Surrogate-model predictions

With ML-r2SCAN+rVV10, we obtain for Na₂ThSnTe₄ (sodium thorium tin telluride) (space group #10) a me* of 0.70 m_0.
With ML-DFT (PBEsol), we obtain for a (0001)-oriented surface of La-Ga-Sn compound La₂Ga₆Sn (space group #164) an E_surf of 0.82 J m⁻².
Calculations on a (100)-oriented surface of PbDy₄Te₃ (lead dysprosium telluride) (space group #225) with ML-RPBE yield a ΔE_S (RPBE) of -1.44 eV.
With ML-r2SCAN meta-GGA, we obtain for CaZnO₂ (calcium zinc oxide) (space group #152) an incompressibility of 102 GPa.
With ML-DFT-LDA, we obtain for a (101̄0)-oriented surface of V₃S (vanadium sulfide) (space group #155) an E_vac − EF of 4.08 eV.
Calculations on amorphous zirconium lanthanum phosphorus oxide (Zr₀.₇₈La₀.₁₇P₀.₀₅O₁.₉₄) with ML-r2SCAN meta-GGA (remark: a learned potential made the glass) yield an εs of 23.0.
Calculations on a Nb₂TeSe₂(101) slab (space group #11) with ML-r2SCAN+rVV10 yield an E_surf of 0.39 J m⁻².
With ML-r2SCAN with HSE06 band edges, we obtain for Ba_{B} in Ba₃(BO₃)₂ (space group #58) (in the growth that favours it most) (remark: further charges may be stable) an energy of defect formation with the Fermi level at the gap centre of 2.51 eV.
With ML-r2SCAN with HSE06 band edges, we obtain for GaAs(110) with a Hf₂Ni overlayer (remark: this method failed a lab check) a Schottky barrier height for electrons of 0.47 eV.
With ML-HSE06 hybrid DFT, we obtain for NaCuBeGeTe4 (space group I-4) a predicted band gap of 0.84 eV.
With ML-r2SCAN+rVV10, we obtain for NaAgZnSiS4 (space group Pc) an effective mass of a hole (m*h) of 1.82 m_0.
With ML-r2SCAN with HSE06 band edges, we obtain for Seᵢ in Sr₂OSe (space group #14) (remark: further charges may be stable) a (+1/0) level relative to the valence band maximum of 0.60 eV.
Calculations on CaPtTeO₆ (space group #149) with ML-r2SCAN+U yield a predicted band gap of 2.82 eV.
With ML-HSE06 + spin-orbit coupling, we obtain for a ZnO/In₀.₂₅Al₀.₅₆₂₅Ga₀.₁₈₇₅N heterostructure on ZnO(101̄0) (remark: this method failed a lab check) a conduction-band edge of In₀.₂₅Al₀.₅₆₂₅Ga₀.₁₈₇₅N above that of ZnO of 0.27 eV.
Calculations on an Al₀.₆₈₇₅Ga₀.₃₁₂₅As/Ge heterostructure on Ge(001) with ML-HSE06 + spin-orbit coupling (remark: this method failed a lab check) yield a valence-band edge of Al₀.₆₈₇₅Ga₀.₃₁₂₅As above that of Ge of -1.00 eV.
Calculations on Y₂Ag₃ScO₆ (yttrium silver scandium oxide) (space group #2) with ML-HSE06 hybrid DFT yield a high-frequency dielectric constant ε∞ of 4.44.
With ML-r2SCAN+rVV10 with HSE06 band edges, we obtain for MoS₂ monolayer contacted by Zn(0001) (remark: this method failed a lab check) a Schottky barrier height for electrons of 0.37 eV.
With ML-r2SCAN meta-GGA, we obtain for crystalline Ta3ZrSb4 on amorphous Al2O3 with 4.5 O/nm² between them (remark: a learned potential made the glass) a work of separation W_sep without relaxation of 2.04 J m⁻².
Calculations on crystalline HfC on amorphous HfSiO4 with ML-r2SCAN meta-GGA (remark: a learned potential made the glass) yield a work of separation W_sep without relaxation of 1.23 J m⁻².
With ML-r2SCAN meta-GGA, we obtain for SrAlAsO5 (space group P3121) an average lattice thermal conductivity κL at 300 K without isotope scattering (Boltzmann transport equation, r2SCAN) of 2.49 W/(m·K).
With ML-HSE06 hybrid DFT, we obtain for Hf_{Se} in TlScHfSe₄ (thallium scandium hafnium selenide) (space group #62) (remark: further charges may be stable) a (+1/0) level relative to the valence band maximum of 1.18 eV.
Calculations on the (11-20) surface of BaSr7Ga4Nb4Te24 (space group P3m1) with ML-r2SCAN meta-GGA yield an E_vac − E_VBM of 4.79 eV.
With ML-r2SCAN+rVV10, we obtain for a-HfMgBiLaON (15.6 at.% Hf, 12.5 at.% Mg, 10.3 at.% Bi, 6.3 at.% La, 28.8 at.% O and 26.6 at.% N) (remark: a learned potential made the glass) an elastic modulus (E) of 98 GPa.
With ML-r2SCAN meta-GGA, we obtain for the Sr-Rh-Cu compound Sr₂Rh₂Cu₃ (space group #2) a bulk resistivity at room temperature of 30.2 uOhm cm.